Estimates from a network trained on simulations.

Task: estimate the ML-DFT (r2SCAN) result for amorphous 68.1Ga2O3-18.5ZnO-13.4SnO2 (mol%) (remark: a learned potential made the glass).
Answer: static dielectric constant ε_0 12

Task: estimate the ML-r²SCAN+rVV10 result for NaCl-type NdSb(100) on top of β-Ta2N(0001) (remark: this method failed a lab check).
Answer: work of interfacial separation 2.6 J/m²

Q: What does ML-hybrid DFT (HSE06) give for the (112) face of AgZnAlTe3 (Cm, monoclinic) (from the bulk band edges)?
A: The ionization potential (IP) is 5.3 eV.

Q: What does ML-RPBE give for the (111) surface of CaCuSn (F-43m)?
A: The RPBE-calculated adsorption energy E_ads for CO is -0.9 eV.